Surrogate-model predictions

## Pm-3m HoRh(111) on P63/mmc Er(0001)
ML-r2SCAN+rVV10 results
ideal work of separation: 3.27 J/m^2

## In(101)/Zr$_3$Te(101)
ML-r2SCAN+rVV10 results
ideal work of separation: 1.97 J/m^2

## film of Pb(111) on NbC(001)
ML-r2SCAN+rVV10 results
remark: this method has passed no lab check, and failed one on pairs that react
ideal work of separation: 0.95 J/m^2

## Mo$_2$N(100)/YbHg(100)
ML-r2SCAN+rVV10 results
ideal work of separation: 2.41 J/m^2

## SrHCl(001)/AlSb(100)
ML-r2SCAN+rVV10 results
ideal work of separation: 0.2 J/m^2

## GaAs(100)/LaOCl(001)
ML-r2SCAN+rVV10 results
ideal work of separation: 0.54 J/m^2

## RbSmO$_2$(10$\bar{1}$4)/MnTe(10$\bar{1}$2)
ML-r2SCAN+rVV10 results
ideal work of separation: 0.61 J/m^2

## P4/nmm LaCuOS(001) on Ibam Na3AgO2(001)
ML-r2SCAN+rVV10 results
ideal work of separation: 1.75 J/m^2